## Sr3Ga3SbSi2O14 in P321, N on O's site
ML-DFT-HSE06 results
remark: further charges may be stable
transition level below conduction band (0/-1): 2.81 eV

## Sr2TeBr2 in R-3m
ML-r2SCAN+rVV10 shifted to the HSE06 gap results
refractive index at 589 nm (across c): 2.06

## Ca4Y4In2P3N3 in #160
ML-DFT-r2SCAN results
Young's modulus: 120 GPa

## NbCr2 on β-Ga2O3(001)
ML-r2SCAN with HSE06 band edges results
remark: this method failed a lab check
hole barrier: 4.09 eV

## K2WSe2S2 in R3m
ML-r2SCAN and r2SCAN+rVV10 results
electronic polarisability: 26.3 Å³ per formula unit

## Sc5ZrC6 in C2/m
ML-DFT-r2SCAN results
mean interband ε2 from 800 to 2500 nm: 21.9

## Ga2NP in #122
ML-DFT-r2SCAN results
net magnetic moment: 0.000 μB/atom

## Zr10SnB16Pb3 in #115
ML-DFT-r2SCAN results
elastic constant (C33): 185 GPa